Surrogate-model predictions

According to surrogate r²SCAN+rVV10, Pm-3n V3Sb(100) on P6/mmm TiB2(10-12) has a work of separation of 4 J/m^2.